Rough figures, taken from calculations and perturbed at random.

With approximate r2SCAN, the interfacial segregation energy relative to bulk Al$_{0.25}$Ga$_{0.75}$As for Zn replacing Al or Ga at the interface of Al$_{0.25}$Ga$_{0.75}$As grown on GaAs(001) (1.56×10¹⁴ per cm²) is -0.05 eV.
Going by approximate r2SCAN, the interfacial segregation energy relative to bulk Si$_{0.75}$Ge$_{0.25}$ for Na_i at the Si$_{0.75}$Ge$_{0.25}$/Si(110) heterointerface (0.6×10¹⁴ per cm²) (remark: the alloy is an ordered stand-in) should be about 0.0 eV.
Q: What is the approximate r2SCAN interfacial segregation energy relative to bulk In$_{0.5}$Al$_{0.5}$As for Ge replacing Al or In at the interface of In$_{0.5}$Al$_{0.5}$As grown on InP(001) (0.72×10¹⁴ per cm²)? A: 0.1 eV.
Property: segregation energy relative to bulk germanium; system: Pb in place of Ge or Si at the interface of Si0.5Ge0.5 on Ge(001) (1.55×10¹⁴ per cm²) (remark: the alloy is an ordered stand-in); approximate HSE06 value: about -0.03 eV.
Note that the approximate HSE06 interfacial segregation energy relative to bulk Si$_{0.75}$Ge$_{0.25}$ for S replacing Ge or Si at the interface between Si$_{0.75}$Ge$_{0.25}$ and the Si(110) substrate (1.19×10¹⁴ per cm²) (remark: the alloy is an ordered stand-in) is 0.1 eV.
For Se replacing Ge or Si at the interface between Si$_{0.5}$Ge$_{0.5}$ and the Si(001) substrate (1.69×10¹⁴ per cm²) (remark: the alloy is an ordered stand-in), the interfacial segregation energy relative to bulk Si$_{0.5}$Ge$_{0.5}$ expected from approximate HSE06 is -0.01 eV.
Entry for Bi replacing Ge or Si at the interface between Si$_{0.75}$Ge$_{0.25}$ and the Si(001) substrate (1.69×10¹⁴ per cm²) (remark: the alloy is an ordered stand-in): approximate HSE06 segregation energy relative to bulk silicon = about 0.0 eV.
The approximate HSE06 result for the interfacial segregation energy relative to bulk GaAs of Zn replacing Ga or In at the interface of In$_{0.25}$Ga$_{0.75}$As grown on GaAs(001) (1.56×10¹⁴ per cm²) is about -0.15 eV.
For substitutional Se on the Ge site at the GaAs/Ge(001) interface (0.78×10¹⁴ per cm²), we find the approximate r2SCAN segregation energy relative to bulk germanium to be about -0.43 eV.
